Surrogate-model predictions

When Co_i–Zr_i in HfZrO4 (#7) (atomically ordered alloy) is calculated with ML-estimated hybrid DFT (HSE06), the binding energy (positive if they attract) (Co_i(0) + Zr_i(0) → Co_i–Zr_i(0)) is 0.7 eV.
When Al_Ce–Sc_Ce in ceria (CeO2) (#225) is calculated with estimated hybrid DFT (HSE06), the binding energy (positive if they attract) (Al_Ce(+1) + Sc_Ce(0) → Al_Ce–Sc_Ce(+1)) is 1.08 eV.
We ran ML-estimated hybrid DFT (HSE06) on S_O–Sn_Zn in ZnO and found that its binding energy (positive if they attract) (S_O(0) + Sn_Zn(+1) → S_O–Sn_Zn(+1)) is -0.08 eV.
We ran estimated hybrid DFT (HSE06) on Sn_Ga–Fe_i in GaP and found that its binding energy (positive if they attract) (Sn_Ga(+1) + Fe_i(0) → Sn_Ga–Fe_i(+1)) is 0.02 eV.
We ran ML-estimated hybrid DFT (HSE06) on Cr_Ge–H_i in Ge and found that its binding energy (positive if they attract) (Cr_Ge(0) + H_i(+1) → Cr_Ge–H_i(+1)) is 0.48 eV.
We ran estimated hybrid DFT (HSE06) on N_O–Li_i in alpha-Al2O3 (#167) and found that its binding energy (positive if they attract) (N_O(-1) + Li_i(-1) → N_O–Li_i(-2)) is 0.03 eV.
When Lu_Al–Ti_Al in AlN is calculated with ML-estimated hybrid DFT (HSE06), the binding energy (positive if they attract) (Lu_Al(0) + Ti_Al(+1) → Lu_Al–Ti_Al(+1)) is 0.09 eV.
When Sc_Al–Li_i in rhombohedral perovskite LaAlO3 is calculated with ML-predicted hybrid DFT (HSE06), the binding energy (positive if they attract) (between neutral defects) is 0.09 eV.
When a vacancy of Be next to interstitial Cr in wurtzite BeO (P63mc) is calculated with ML-predicted hybrid DFT (HSE06), the binding energy (positive if they attract) (v_Be(-2) + Cr_i(+1) → v_Be–Cr_i(-1)) is 2.95 eV.
When interstitial Be next to interstitial H in 3C-SiC (F-43m) is calculated with ML-estimated hybrid DFT (HSE06), the binding energy (positive if they attract) (between neutral defects) is 2.79 eV.
We ran ML-hybrid DFT (HSE06) on F_i–K_i in alpha-quartz SiO2 and found that its binding energy (positive if they attract) (F_i(0) + K_i(+1) → F_i–K_i(+1)) is 0.4 eV.
When As on O's site next to Ni on Hf's site in monoclinic HfO2 (P21/c) is calculated with ML-estimated hybrid DFT (HSE06), the binding energy (positive if they attract) (between neutral defects) is 4.18 eV.
When a vacancy of Ga next to interstitial vanadium (V, which isn't a vacancy) in beta-Ga2O3 (C2/m) is calculated with surrogate hybrid DFT (HSE06), the binding energy (positive if they attract) (v_Ga(-1) + vanadium_i(+3) → v_Ga–vanadium_i(+2)) is 4.22 eV.
We ran ML-predicted hybrid DFT (HSE06) on Sc_Ca–V_Ca in α-CaF2 and found that its binding energy (positive if they attract) (Sc_Ca(+1) + v_Ca(-1) → Sc_Ca–v_Ca(0)) is 0.65 eV.
When interstitial Li next to interstitial vanadium (V, which isn't a vacancy) in C (Fd-3m) is calculated with ML-hybrid DFT (HSE06), the binding energy (positive if they attract) (between neutral defects) is 3.41 eV.
We ran ML-hybrid DFT (HSE06) on interstitial H next to interstitial Na in diamond cubic Si (Fd-3m) and found that its binding energy (positive if they attract) (between neutral defects) is 1.5 eV.